Surrogate-model predictions for materials that may not exist (not simulated directly)

With ML-r2SCAN with HSE06 band edges, we obtain for Li on Zn's site in Zn2Ge2As3P (space group C2) (remark: further charges may be stable) a transition level above valence band (0/-1) of 0.02 eV.

Calculations on Sr on Er's site in TbErAg2Se4 (space group Cmm2) with ML-r2SCAN with HSE06 band edges (remark: further charges may be stable; 4f levels left out) yield a transition level above valence band (0/-1) of 0.00 eV.

With ML-r2SCAN+rVV10 with HSE06 band edges, we obtain for vanadium at the Sn position in CdPSbSn (space group Cc) (remark: further charges may be stable) a transition level above valence band (0/-1) of 0.29 eV.

Calculations on V$_\text{Cd}$ in Cd$_{15}$SnTe$_{16}$ (space group I$\bar{4}$3m) with ML-r2SCAN+rVV10 with HSE06 band edges (remark: further charges may be stable) yield a transition level above valence band (0/-1) of 0.25 eV.

With ML-r2SCAN with HSE06 band edges, we obtain for S$_\text{F}$ in FIOSn$_{2}$ (space group P2$_{1}$/c) (remark: further charges may be stable) a transition level above valence band (0/-1) of 0.41 eV.

With ML-DFT-HSE06, we obtain for Ba$_\text{i}$ in BaSrTe$_{3}$Zn (space group Pnma) (remark: further charges may be stable) a transition level above valence band (0/-1) of 2.00 eV.

Calculations on V$_\text{Ag}$ in Ag$_{6}$B$_{6}$P$_{2}$S$_{16}$Se$_{3}$ (space group P$\bar{1}$) with ML-r2SCAN with HSE06 band edges (remark: further charges may be stable) yield a transition level above valence band (0/-1) of 0.36 eV.

With ML-r2SCAN with HSE06 band edges, we obtain for N$_\text{O}$ in GeMoO$_{4}$ (space group I4$_{1}$/amd) (remark: further charges may be stable) a transition level above valence band (0/-1) of 1.54 eV.

With ML-r2SCAN with HSE06 band edges, we obtain for Zn-site B in AlZn₂CuS₄ (space group I4̄2m) (remark: further charges may be stable) a transition level above valence band (0/-1) of 2.54 eV.

Calculations on Al$_\text{Ge}$ in germanium (space group Fd$\bar{3}$m) with ML-DD-RSH-CAM (remark: further charges may be stable) yield a transition level above valence band (0/-1) of 0.01 eV.

Calculations on Li$_\text{Ca}$ in CaNa$_{2}$O$_{12}$Si$_{5}$ (space group R3m) with ML-DD-RSH-CAM (remark: further charges may be stable) yield a transition level above valence band (0/-1) of 2.66 eV.

With ML-DD-RSH-CAM, we obtain for O$_\text{Se}$ in magnesium selenide (space group Fm$\bar{3}$m) (remark: further charges may be stable) a transition level above valence band (0/-1) of 3.32 eV.